Output of a DFT surrogate (not first-principles results).

ML-r²SCAN run on CrMoF7 (C2221) finished: energy of the next same-spin conduction band above the lowest conduction band = 0.03 eV